Neural-network predictions (not calculations):

With ML-r²SCAN+rVV10 shifted to the HSE06 gap, we obtain for MgS2O6·6H2O in P-1 a η_max of an ideal 0.5 μm thick solar cell (direct transitions only) of 0 %.
Calculations on Ba2ZrRuO6 in I4/m with ML-r²SCAN+U shifted to the HSE06 gap yield a η_max of an ideal 0.5 μm thick solar cell (direct transitions only) of 12 %.
With ML-r²SCAN+rVV10 shifted to the HSE06 gap, we obtain for P11H15N5Bi in P-1 a η_max of an ideal 0.5 μm thick solar cell (direct transitions only) of 5 %.
Calculations on LiLuCaSe3 (lithium lutetium calcium selenide) in Cmcm with ML-r²SCAN+rVV10 shifted to the HSE06 gap yield a η_max of an ideal 0.5 μm thick solar cell (direct transitions only) of 2 %.
Calculations on B6H8ClNO in P2_1/c with ML-r²SCAN+rVV10 shifted to the HSE06 gap yield a η_max of an ideal 0.5 μm thick solar cell (direct transitions only) of 0 %.
Calculations on BiMn2CrO6 (bismuth manganese chromium oxide) in R3 with ML-r²SCAN+U shifted to the HSE06 gap yield a η_max of an ideal 0.5 μm thick solar cell (direct transitions only) of 18 %.
With ML-r²SCAN+U shifted to the HSE06 gap, we obtain for Sc2FeBi3B6O18 in Pmna a η_max of an ideal 0.5 μm thick solar cell (direct transitions only) of 0 %.
With ML-r²SCAN shifted to the HSE06 gap, we obtain for CeWO5 (cerium tungsten oxide) in C2/c a η_max of an ideal 0.5 μm thick solar cell (direct transitions only) of 2 %.
Calculations on Rb2PoF6 in P-3m1 with ML-r²SCAN shifted to the HSE06 gap yield a η_max of an ideal 0.5 μm thick solar cell (direct transitions only) of 0 %.
Calculations on ZrGe2H9F3 in P2_1/c with ML-r²SCAN+rVV10 shifted to the HSE06 gap yield a η_max of an ideal 0.5 μm thick solar cell (direct transitions only) of 0 %.
With ML-r²SCAN shifted to the HSE06 gap, we obtain for Ta2AsS10 in P2_12_12 a η_max of an ideal 0.5 μm thick solar cell (direct transitions only) of 19 %.
Calculations on C6H8CdClO3Gd in C2/c with ML-r²SCAN+rVV10 shifted to the HSE06 gap yield a η_max of an ideal 0.5 μm thick solar cell (direct transitions only) of 0 %.
Calculations on RbC6O3NH2Cl2 in P-1 with ML-r²SCAN+rVV10 shifted to the HSE06 gap yield a η_max of an ideal 0.5 μm thick solar cell (direct transitions only) of 12 %.
With ML-r²SCAN shifted to the HSE06 gap, we obtain for Mg2V7RuO16 (magnesium vanadium ruthenium oxide) in R3 a η_max of an ideal 0.5 μm thick solar cell (direct transitions only) of 28 %.
With ML-r²SCAN+U shifted to the HSE06 gap, we obtain for SnV2(P2O7)2 in P1 a η_max of an ideal 0.5 μm thick solar cell (direct transitions only) of 2 %.
Calculations on Ac3SiN4F in I4/mcm with ML-r²SCAN shifted to the HSE06 gap yield a η_max of an ideal 0.5 μm thick solar cell (direct transitions only) of 2 %.
With ML-r²SCAN+rVV10 shifted to the HSE06 gap, we obtain for KPbOBr in P4/nmm a η_max of an ideal 0.5 μm thick solar cell (direct transitions only) of 1 %.
Calculations on BaSnH2C3O3 in P-1 with ML-r²SCAN+rVV10 shifted to the HSE06 gap yield a η_max of an ideal 0.5 μm thick solar cell (direct transitions only) of 1 %.
With ML-r²SCAN shifted to the HSE06 gap, we obtain for Zn3O(SeO4)2 in P2_1/m a η_max of an ideal 0.5 μm thick solar cell (direct transitions only) of 0 %.
Calculations on K5MnV2BiMo2Br18 in P-1 with ML-r²SCAN+U+rVV10 shifted to the HSE06 gap yield a η_max of an ideal 0.5 μm thick solar cell (direct transitions only) of 7 %.
With ML-r²SCAN+U shifted to the HSE06 gap, we obtain for Na4Y3MoO8 (sodium yttrium molybdenum oxide) in R-3m a η_max of an ideal 0.5 μm thick solar cell (direct transitions only) of 0 %.
With ML-r²SCAN shifted to the HSE06 gap, we obtain for KBa3H6I3 in Cmcm a η_max of an ideal 0.5 μm thick solar cell (direct transitions only) of 0 %.
Calculations on BaSrMgAs2 in Cmc21 with ML-r²SCAN+rVV10 shifted to the HSE06 gap yield a η_max of an ideal 0.5 μm thick solar cell (direct transitions only) of 21 %.
With ML-r²SCAN shifted to the HSE06 gap, we obtain for RaTa2O6 (radium tantalum oxide) in Pbam a η_max of an ideal 0.5 μm thick solar cell (direct transitions only) of 0 %.